Formula & Symmetry & Case & Theory & Remark & Result \\
\hline
ZrHfGeC & P-3m1 & - & ML-r2SCAN meta-GGA & - & interband ε$_{2}$ at 0.5 eV 30.4 \\
TlLiSbCl$_{6}$ & P$\bar{3}$1c & - & ML-r2SCAN+rVV10 shifted to the HSE06 gap & - & energy at which direct absorption first reaches 10 per micrometre 3.25 eV \\
Tl2PtCl6 & Fm-3m & - & ML-r2SCAN+rVV10 shifted to the HSE06 gap & - & n at 589 nm 2.28 \\
amorphous Ge47As17Se36 & - & - & ML-r2SCAN+rVV10 & a learned potential made the glass & mean number of nearest neighbours 3.1 \\
Sb$_{2}$O$_{2}$F$_{3}$ & C2/c & - & ML-r2SCAN meta-GGA & - & universal anisotropy factor A$_{U}$ 1.52 \\
Pb$_{2}$TmSbO$_{6}$(10$\bar{2}$) slab & C2/c & from the bulk band edges & ML-r2SCAN meta-GGA & 4f levels left out & EA 2.77 eV \\
ZrRu$_{2}$ in contact with c-BN(110) & - & - & ML-r2SCAN with HSE06 band edges & this method failed a lab check & p-SBH 2.81 eV \\
Zr3BN5 & Pnma & - & ML-r2SCAN and HSE06 & - & linear birefringence 0.128 \\
Na$_{2}$RuH$_{2}$F$_{8}$ & C2/m & - & ML-r2SCAN meta-GGA & - & widest gap in the phonon density of states 1755 cm-1 \\
Ba2AgS2F & R-3m & - & ML-r2SCAN meta-GGA & - & widest gap in the phonon density of states 8 cm-1 \\
Mn$_{5}$In$_{2}$Sb & I4/mmm & - & ML-r2SCAN meta-GGA & - & ε″(633 nm) 19.5 \\
ReFeNi$_{2}$ & P$\bar{1}$ & - & ML-r2SCAN meta-GGA & - & elastic modulus c$_{44}$ 110.2 GPa \\